Estimated by a model fitted to DFT

formula; method; remark; work of separation [J/m^2]
ZrTe2(0001) on top of BaZnOS(011); ML-predicted r²SCAN+rVV10; this method failed a lab check: work of separation; 0.38